Task: estimate the ML-HSE06 with spin–orbit coupling result for the In0.125Al0.375Ga0.5N/AlN heterojunction (substrate: In0.25Al0.75N(0001)).
Answer: predicted energy gap of AlN 4.8 eV

Q: What does ML-HSE06 with spin–orbit coupling give for the Cd0.5Zn0.5S/GaSb0.125As0.875 heterojunction (substrate: ZnSe(001))?
A: The predicted energy gap of GaAs0.875Sb0.125 is 1.0 eV.

Q: What does ML-HSE06 with spin–orbit coupling give for the In0.0625Al0.9375As0.4375P0.5625/In0.125Al0.375Ga0.5As heterojunction (substrate: InP(001))?
A: The predicted energy gap of In0.125Al0.375Ga0.5As is 1.2 eV.

Task: estimate the ML-HSE06 with spin–orbit coupling result for the Ga0.25In0.75As/GaAs heterojunction (substrate: InP(001)).
Answer: predicted energy gap of GaAs 0.7 eV

Task: estimate the ML-HSE06 with spin–orbit coupling result for the Zn0.75Cd0.1875Mg0.0625S0.125Se0.875/Al0.25Ga0.75P0.6875Sb0.3125 heterojunction (substrate: GaAs(001)).
Answer: predicted energy gap of Al0.25Ga0.75P0.6875Sb0.3125 1.5 eV

Task: estimate the ML-HSE06 with spin–orbit coupling result for GaAs0.375Sb0.625/In0.125Ga0.875As on InP(001).
Answer: predicted energy gap of In0.125Ga0.875As 0.61 eV

Task: estimate the ML-HSE06 with spin–orbit coupling result for the Ga0.3125In0.6875P/GaSb0.75As0.25 heterojunction (substrate: InP(001)).
Answer: predicted energy gap of GaAs0.25Sb0.75 0.63 eV

Q: What does ML-HSE06 with spin–orbit coupling give for the In0.5Al0.1875Ga0.3125As/InP heterojunction (substrate: GaAs(110))?
A: The predicted energy gap of InP is 1.4 eV.

Q: What does ML-HSE06 with spin–orbit coupling give for the In0.9375Ga0.0625As0.125P0.875/Ga0.4375Al0.5625As heterojunction (substrate: AlAs0.875Sb0.125(001))?
A: The predicted energy gap of Al0.5625Ga0.4375As is 1.9 eV.

Q: What does ML-HSE06 with spin–orbit coupling give for the ZnTe0.4375S0.5625/In0.375Al0.625As0.6875Sb0.3125 heterojunction (substrate: GaAs(110))?
A: The predicted energy gap of In0.375Al0.625As0.6875Sb0.3125 is 1.0 eV.

Q: What does ML-HSE06 with spin–orbit coupling give for In0.75Ga0.25As/InAs0.6875P0.3125 on GaP(001)?
A: The predicted energy gap of InAs0.6875P0.3125 is 0.57 eV.

Q: What does ML-HSE06 with spin–orbit coupling give for the Ga0.5Al0.5P/AlP0.8125As0.1875 heterojunction (substrate: GaSb(110))?
A: The predicted energy gap of AlAs0.1875P0.8125 is 0.8 eV.

Q: What does ML-HSE06 with spin–orbit coupling give for the MgTe0.0625S0.9375/Ga0.25Al0.75As heterojunction (substrate: ZnSe(001))?
A: The predicted energy gap of Al0.75Ga0.25As is 2.0 eV.

Q: What does ML-HSE06 with spin–orbit coupling give for the Al0.5In0.5As/Al0.6875Ga0.3125As0.3125Sb0.6875 heterojunction (substrate: InP(110))?
A: The predicted energy gap of Al0.6875Ga0.3125As0.3125Sb0.6875 is 1.2 eV.

Q: What does ML-HSE06 with spin–orbit coupling give for In0.3125Ga0.6875As0.125Sb0.875/In0.75Al0.25As on In0.875Al0.125As(001)?
A: The predicted energy gap of In0.75Al0.25As is 0.8 eV.

Q: What does ML-HSE06 with spin–orbit coupling give for the CdTe0.9375Se0.0625/InSb heterojunction (substrate: In0.625Ga0.375Sb(001))?
A: The predicted energy gap of InSb is 0.11 eV.

Q: What does ML-HSE06 with spin–orbit coupling give for the Ga0.125In0.875As/AlSb0.5As0.5 heterojunction (substrate: GaAs(001))?
A: The predicted energy gap of AlAs0.5Sb0.5 is 1.1 eV.

Q: What does ML-HSE06 with spin–orbit coupling give for GaAs/Al0.625Ga0.375As0.8125P0.1875 on Ge(110)?
A: The predicted energy gap of Al0.625Ga0.375As0.8125P0.1875 is 2.0 eV.

Task: estimate the ML-HSE06 with spin–orbit coupling result for Hg0.5625Cd0.4375S0.625Se0.375/In0.625Al0.125Ga0.25As on InP(001).
Answer: predicted energy gap of In0.625Al0.125Ga0.25As 0.7 eV

Q: What does ML-HSE06 with spin–orbit coupling give for the GaSb0.6875P0.3125/GaSb0.9375As0.0625 heterojunction (substrate: GaSb(001))?
A: The predicted energy gap of GaAs0.0625Sb0.9375 is 0.51 eV.

Q: What does ML-HSE06 with spin–orbit coupling give for InAs/In0.4375Ga0.5625As0.5P0.5 on GaAs(001)?
A: The predicted energy gap of In0.4375Ga0.5625As0.5P0.5 is 1.4 eV.

Q: What does ML-HSE06 with spin–orbit coupling give for GaSb/In0.0625Ga0.9375As on AlAs0.4375P0.5625(001)?
A: The predicted energy gap of In0.0625Ga0.9375As is 1.2 eV.

Q: What does ML-HSE06 with spin–orbit coupling give for Hg0.25Zn0.25Mg0.5S/Al0.9375Ga0.0625As0.8125Sb0.1875 on InP(001)?
A: The predicted energy gap of Al0.9375Ga0.0625As0.8125Sb0.1875 is 1.6 eV.

Task: estimate the ML-HSE06 with spin–orbit coupling result for the In0.5625Ga0.4375As0.5P0.5/AlAs heterojunction (substrate: InP(001)).
Answer: predicted energy gap of AlAs 1.7 eV